Learned estimates of DFT results for real and hypothetical materials (not simulated directly)

When amorphous Ta2O5-HfO2-SiO2 (32.7 mol% HfO2 and 31.3 mol% SiO2, balance Ta2O5) is calculated with ML-r2SCAN (remark: a learned potential made the glass), the total dielectric constant (electronic + ionic) is 13.1.

When the yttrium nickel germanide YNiGe in No. 62 is calculated with ML-r2SCAN, the resistivity ρ at 300 K is 41.0 μΩ·cm.

We ran ML-HSE06 on a S antisite on the Zn site in magnesium zinc sulfide MgZnS2 in No. 33 (remark: further charges may be stable) and found that its acceptor ionization energy (-/0) is 2.17 eV.

When TiC (100)/V3Ge (110) is calculated with ML-r²SCAN+rVV10 (remark: this method failed a lab check), the work of separation is 4.24 J/m2.

We ran ML-r2SCAN on the cesium calcium magnesium oxide CsCa2MgO4 in No. 2 (remark: without LO-TO splitting) and found that its ω_max(Γ) is 653 cm^-1.

When the (11-28) surface plane of Cd1 O6 Pb1 Te1 in No. 163 is calculated with ML-r2SCAN, the surface energy γ is 0.97 J/m2.

We ran ML-r²SCAN with HSE06's shift on amorphous Ni39Y33Pb28 oxide (remark: a learned potential made the glass; this method failed a lab check) and found that its predicted band gap energy by the Tauc method is 3.02 eV.

When intermetallic Rh6AgV5 in No. 65 is calculated with ML-r2SCAN, the shear modulus of elasticity is 87 GPa.

We ran ML-r2SCAN on a dilute Ga solute in Ir in Fm-3m and found that its solution energy relative to the elemental solute is -0.46 eV.

When the (10-13) surface plane of cesium potassium cadmium fluoride Cs3KCd2F9 in No. 164 is calculated with ML-r2SCAN, the WF is 6.22 eV.

We ran ML-r2SCAN on the Ge–Cr antisite pair in chromium germanide Cr2Ge in No. 129 (charge: 0) and found that its formation energy of a close antisite pair is 2.01 eV.

We ran ML-r²SCAN+rVV10 on a stack of two BiSe2 monolayers (remark: this method failed a lab check) and found that its work of separation is 0.338 J/m2.